AgGaCr4S8 (space group R32) by ML-r²SCAN and PBEsol+U -> sum of infrared (IR) band intensities 3833 km/mol
monoclinic RhAuSb4 (space group P2/m) by ML-r²SCAN+rVV10 -> Im ε_inter at ħω = 1.5 eV 33.8
WAs (space group Pm-3m) by ML-r2SCAN meta-GGA -> transverse sound velocity 3.00 km s⁻¹
RbCa2NpO6 (space group R3) by ML-r²SCAN with spin–orbit coupling -> r2SCAN-calculated gap including spin-orbit effects 1.10 eV
orthorhombic CdSO4 (space group Pmn21), at 300 K by ML-r2SCAN meta-GGA -> ω at 90% κ_ph accumulation 176 cm^-1
monoclinic ScLuTeO6 (space group C2/c) by ML-r2SCAN meta-GGA -> volume 12.5 A^3/atom
tetragonal Sn2Ga4ScBa10Se2 (space group I4mm) by ML-r2SCAN meta-GGA -> Im ε_inter at ħω = 0.5 eV 12.5
rhombohedral In2VTi4CN2 (space group R3m) by ML-r2SCAN meta-GGA -> net magnetic moment μ 0.001 μB per atom